Predictions of a model fitted to DFT.

When Cs migration by the vacancy mechanism in CsRbSb2Se4 [C2] (charge: 1, path: the easiest) is calculated with ML-r2SCAN+rVV10 on a learned potential's paths, the diffusion barrier is 0.54 eV.
We ran ML-DFT-PBEsol on the neutral V_O defect in YAcO2Se [P4mm, no. 99] (O-rich limit) and found that its defect formation enthalpy ΔHf is 6.85 eV.